These notes report only estimates from a machine-learned model of what the named methods would give, not calculations or measurements. Some random noise has been added.

The ML-predicted r2SCAN prediction for the segregation energy (minimum dopant energy over interface sites minus its energy within the semiconductor) of Ti5Sn3 (relaxed from COD 1541129) on Si(111) with an extra copper atom between lattice sites at the interface (remark: an idealized interface) is about -2.0 eV.
Within ML-predicted HSE06, the stepwise interstitial binding energy for one carbon atom in an interstitial position attached to a cluster of four Te substituted next to a vacancy in diamond-cubic germanium (Fd-3m) (remark: all defects neutral) comes to 0.6 eV.
At the ML-predicted r2SCAN level, the segregation energy for an interface between Pd5In3 and Si(111) containing an extra titanium atom between lattice sites (remark: an idealized interface) is -1.51 eV.
The complex binding energy (isolated defects minus complex) for neutral defects for a vacancy–Ti defect pair (V_{Te}–Ti_{Cd}) in zinc blende CdTe, according to ML-predicted HSE06, is about 0.8 eV.
The value we adopt for the ML-predicted HSE06 binding energy (positive if they attract) (between neutral defects) of Li_{Ga}–V_{In} in CuAu-I ordered InGaAs2 (ordered alloy phase) is 1.72 eV.
With exchange and correlation described by ML-predicted HSE06, the binding energy (neutral defects, energy released on pairing) for Ga on Ge's site next to Zn on Ge's site in diamond-cubic Ge (Fd-3m) is 0.23 eV.
Density functional theory with ML-predicted r2SCAN puts the segregation energy (final minus initial energy as the dopant leaves the semiconductor interior for the best interface site) for the S_i defect at the interface that Ge(110) forms with LaCu2 (remark: an idealized interface) at -3.4 eV.
ML-predicted r2SCAN puts the segregation energy per dopant atom for an extra niobium atom between lattice sites placed at the ScGa3-on-Si(110) interface (remark: an idealized interface) at about -2.0 eV.
For the (Se_S–Niᵢ) defect complex in 2H-molybdenum disulfide (P6₃/mmc), we find the ML-predicted HSE06 E_bind for neutral pair from neutral constituents (energy released on pairing) to be 0.4 eV.
The ML-predicted r2SCAN result for the dopant segregation energy of one tellurium atom in place of a host Si atom at the interface of Si(110) with an overlayer of La (fcc) (remark: an idealized interface) is -3.32 eV.
The ML-predicted r2SCAN result for the segregation energy (best interface site versus semiconductor bulk, negative values favour pile-up) of one palladium atom in an interstitial position at the interface that Si(110) forms with Hf5Ge3 (remark: an idealized interface) is -2.4 eV.
The predicted pair binding energy (neutral pair from neutral constituents, positive if bound) for a Nb-for-Ge substitution adjacent to a Ba-for-Si substitution in zinc-blende Si₀.₅Ge₀.₅ (ordered alloy phase), using ML-predicted HSE06, is 3.4 eV.
In the case of Sb(0001) bonded to La2O3(0001) with 3.3e14 oxygen atoms per square centimetre in between (remark: this method failed a lab check: a work of adhesion's change between two substrates), the work of adhesion (energy per area to part the interface into relaxed surfaces, leaving the impurity where the energy is lower) from ML-predicted r2SCAN+rVV10 is 0.4 J/m2.
Within the ML-predicted HSE06 approximation, the binding energy (positive if they attract) (between neutral defects) for Sb(O)–Sn(Si) in alpha-quartz SiO₂ (P3₂21) takes the value 0.95 eV.
This section concerns Hf-terminated SrHfO3(010) coated with TiAl(101), with carbon at 1/2 monolayer coverage at the boundary (remark: this method failed a lab check: a work of adhesion's change between two substrates), whose impurity-modified work of separation in ML-predicted r2SCAN+rVV10 is 1.55 J/m2.
ML-predicted r2SCAN puts the solute segregation energy (energy with the dopant at its preferred interface site less that with it in the semiconductor) for an interface between AuCu (relaxed from COD 9004223) and Ge(110) containing iron at an interstitial site (remark: an idealized interface) at -1.9 eV.
Checked the ML-predicted HSE06 pair binding energy (> 0 is attractive) for neutral pair from neutral constituents for a Sn–vacancy defect pair (Sn_Ge–V_O) in tetragonal GeO₂ and got 0.1 eV.
